These calculated values have been blurred a little, so none is exact

## zinc-blende ZnS in F-43m, Na on Zn's site next to interstitial H
approximate hybrid DFT (HSE06) results
binding energy E$_b$ for E$_F$ = E$_v$ + E$_g$/2 (energy cost of separating the pair): 1.38 eV

## β-Ga2O3 in C2/m, Cl on O's site next to S on O's site
approximate hybrid DFT (HSE06) results
binding energy E$_b$ for E$_F$ = E$_v$ + E$_g$/2 (energy cost of separating the pair): -0.45 eV

## baddeleyite-type hafnium(IV) oxide, nearest-neighbor Mg$_\text{Hf}$–Zr$_\text{Hf}$ pair
approximate hybrid DFT (HSE06) results
remark: the host may rearrange around Mg_Hf–Zr_Hf(+1); a lower state of Mg_Hf–Zr_Hf(+1) may be missing; the host may rearrange around Mg_Hf(+1)
binding energy E$_b$ for Mg$_\text{Hf}^{+}$ + Zr$_\text{Hf}^{0}$ → (Mg$_\text{Hf}$-Zr$_\text{Hf}$)$^{+}$ (energy cost of separating the pair): -0.2 eV

## diamond cubic Si in Fd-3m, Se on Si's site next to interstitial Si
approximate hybrid DFT (HSE06) results
remark: Se_Si–Si_i(0) has rearranged away from the named sites
binding energy E$_b$ for neutral pair from neutral constituents (energy cost of separating the pair): 3.12 eV

## hexagonal lanthanum sesquioxide in P$\bar{3}$m1, nearest-neighbor F$_\text{O}$–O$_\text{i}$ pair
approximate hybrid DFT (HSE06) results
remark: the host may rearrange around F_O–O_i(0); a level of F_O(0) may be missing
binding energy E$_b$ for neutral pair from neutral constituents (energy cost of separating the pair): 1.92 eV

## wurtzite gallium mononitride, nearest-neighbor Al$_\text{Ga}$–Ca$_\text{Ga}$ pair
approximate hybrid DFT (HSE06) results
binding energy E$_b$ for Al$_\text{Ga}^{0}$ + Ca$_\text{Ga}^{+}$ → (Al$_\text{Ga}$-Ca$_\text{Ga}$)$^{+}$ (energy cost of separating the pair): -0.08 eV

## molybdenite (moly disulfide) in P6$_3$/mmc, nearest-neighbor Nb$_\text{Mo}$–P$_\text{S}$ pair
approximate hybrid DFT (HSE06) results
binding energy E$_b$ for neutral pair from neutral constituents (energy cost of separating the pair): 0.04 eV

## ordered Hf$_{0.5}$Zr$_{0.5}$O$_2$ in Pc, nearest-neighbor Al$_\text{Hf}$–Ti$_\text{Hf}$ pair, alloy in an ordered configuration
approximate hybrid DFT (HSE06) results
remark: Al_Hf–Ti_Hf can rearrange into a lower defect
binding energy E$_b$ for neutral pair from neutral constituents (energy cost of separating the pair): -0.38 eV

## bixbyite diindium trioxide in Ia$\bar{3}$, nearest-neighbor N$_\text{O}$–H$_\text{i}$ pair
approximate hybrid DFT (HSE06) results
remark: N_O–H_i(+6) is lower with its parts further apart; N_O–H_i(+6) may not be converged; the host may rearrange around N_O–H_i(+6); N_O(+5) may not be converged
binding energy E$_b$ for N$_\text{O}^{5+}$ + H$_\text{i}^{+}$ → (N$_\text{O}$-H$_\text{i}$)$^{6+}$ (energy cost of separating the pair): -1.66 eV

## tungstenite (tungsten(IV) sulfide) in P6$_3$/mmc, nearest-neighbor Cl$_\text{S}$–Re$_\text{W}$ pair
approximate hybrid DFT (HSE06) results
remark: the donor level of Re_W is probably too deep
binding energy E$_b$ for n-type limit, E$_F$ = E$_c$ (energy cost of separating the pair): 1 eV

## 4H-carborundum, nearest-neighbor As$_\text{Si}$–C$_\text{i}$ pair
approximate hybrid DFT (HSE06) results
binding energy E$_b$ for As$_\text{Si}^{+}$ + C$_\text{i}^{0}$ → (As$_\text{Si}$-C$_\text{i}$)$^{+}$ (energy cost of separating the pair): -0.08 eV

## rhombohedral perovskite lanthanum aluminium oxide, nearest-neighbor V$_\text{Al}$–V$_\text{O}$ pair
approximate hybrid DFT (HSE06) results
remark: the host may rearrange around v_Al–v_O(+1); the host may rearrange around v_Al(-1)
binding energy E$_b$ for V$_\text{Al}^{-}$ + V$_\text{O}^{2+}$ → (V$_\text{Al}$-V$_\text{O}$)$^{+}$ (energy cost of separating the pair): 1.97 eV

## indium gallium zinc oxide (InGaZnO$_4$) in P2/m, nearest-neighbor Mg$_\text{Zn}$–Sn$_\text{In}$ pair, alloy in an ordered configuration
approximate hybrid DFT (HSE06) results
binding energy E$_b$ for n-type limit, E$_F$ = E$_c$ (energy cost of separating the pair): -0.07 eV

## hafnium(IV) silicate (HfSiO$_4$) in I4$_1$/amd, nearest-neighbor F$_\text{O}$–P$_\text{Si}$ pair
approximate hybrid DFT (HSE06) results
binding energy E$_b$ for neutral pair from neutral constituents (energy cost of separating the pair): 4.25 eV

## theta-aluminum(III) oxide, nearest-neighbor N$_\text{O}$–V$_\text{Al}$ pair
approximate hybrid DFT (HSE06) results
remark: N_O–v_Al(+2) can rearrange into a lower defect; N_O–v_Al can rearrange into a lower defect; the host may rearrange around v_Al(+1)
binding energy E$_b$ for N$_\text{O}^{+}$ + V$_\text{Al}^{+}$ → (N$_\text{O}$-V$_\text{Al}$)$^{2+}$ (energy cost of separating the pair): 5.26 eV